Surrogate-model predictions

| crystal | theory | remark | work of separation [J/m²] |
|---|---|---|---|
| rhombohedral NiS(11-20)/tetragonal ScPO4(100) interface | surrogate r2SCAN+rVV10 | this method failed a lab check: work of separation | 0.35 |
| trigonal CaZn2As2(10-11)/orthorhombic ZnSiN2(100) interface | surrogate r2SCAN+rVV10 | - | 1.18 |
| cubic V3Sn(111)/cubic Bi2Ir2O7(111) interface | surrogate r2SCAN+rVV10 | - | 4.17 |
| Pb(001) on Re-ended ReB2(0001) (rhenium diboride structure) | surrogate r2SCAN+rVV10 | this method has passed no lab check, and failed one on pairs that react | 2.41 |
| V-terminated A15-structured V3Si(111)/Cr(110) interface | surrogate r2SCAN+rVV10 | this method has passed no lab check, and failed one on pairs that react | 4.14 |
| tetragonal ZrH2(112)/tetragonal Gd2BiO2(001) interface | surrogate r2SCAN+rVV10 | - | 1.65 |
| P4/nmm PrOI(001) on Pa-3 RuS2(100) | surrogate r2SCAN+rVV10 | - | 0.49 |
| tetragonal TaO2(100)/cubic PrPt2(111) interface | surrogate r2SCAN+rVV10 | - | 2.4 |
| B-terminated aluminium diboride-structured AlB2(0001)/Fe(110) interface | surrogate r2SCAN+rVV10 | this method has passed no lab check, and failed one on pairs that react | 4.35 |
| orthorhombic YGe3(010)/hexagonal Cd(0001) interface | surrogate r2SCAN+rVV10 | - | 1.65 |
| CuPd(110) on SiC(110) (zinc blende structure) | surrogate r2SCAN+rVV10 | this method failed its lab check | 3.25 |
| R-3m PtTe(0001) on P41212 SiO2(100) | surrogate r2SCAN+rVV10 | this method failed a lab check: work of separation | 1.05 |
| rhombohedral Al2O3(0001)/cubic Li2Te(111) interface | surrogate r2SCAN+rVV10 | - | 1.99 |
| orthorhombic ScSi(001)/tetragonal CaHBr(001) interface | surrogate r2SCAN+rVV10 | this method failed a lab check: work of separation | 0.35 |
| Fm-3m BaS(100) on F-43m InSb(100) | surrogate r2SCAN+rVV10 | - | 0.61 |
| orthorhombic ZnO2H2(001)/orthorhombic BeSiN2(010) interface | surrogate r2SCAN+rVV10 | - | 2.56 |
| hexagonal MgMoN2(0001)/rhombohedral ZrCl2(0001) interface | surrogate r2SCAN+rVV10 | - | 0.51 |
| cubic Ag(111)/hexagonal CuAlO2(11-20) interface | surrogate r2SCAN+rVV10 | this method failed a lab check: work of separation | 1.04 |
| cubic Cu3Au(110)/monoclinic SrNb2O6(010) interface | surrogate r2SCAN+rVV10 | this method failed a lab check: work of separation | 1.02 |
| tetragonal Cu2ZnGeSe4(001)/cubic SrTiO3(100) interface | surrogate r2SCAN+rVV10 | - | 0.89 |
| cubic YIr2(111)/cubic Cu2O(111) interface | surrogate r2SCAN+rVV10 | this method failed a lab check: work of separation | 3.19 |
| R-3c Ni3C(11-23) on Fm-3m Co2MnSi(211) | surrogate r2SCAN+rVV10 | - | 4.09 |
| Pm-3m Cu3Au(100) on I4/mcm Ni2B(101) | surrogate r2SCAN+rVV10 | - | 3.79 |
| Pa-3 ZnSe2(110) on P-4m2 HgCdTe2(100) [zincblende (110)] | surrogate r2SCAN+rVV10 | - | 0.79 |